Estimated by a model fitted to DFT

Pm-3m YPt3(110) on R-3m SrCN2(01-12) by ML-estimated r2SCAN+rVV10 (remark: this method failed a lab check: work of separation) => work of interfacial separation 1.52 J/m^2
TaRuSb(110) on Sr₂B₂O₅(001) by ML-estimated r2SCAN+rVV10 => work of interfacial separation 1.33 J/m^2
Cu₃Al(021) on BaHfN₂(001) by ML-estimated r2SCAN+rVV10 (remark: this method failed a lab check: work of separation) => work of interfacial separation 1.53 J/m^2
ZrTe(101̄0) on KNbO₃(010) by ML-estimated r2SCAN+rVV10 (remark: this method failed a lab check: work of separation) => work of interfacial separation 0.6 J/m^2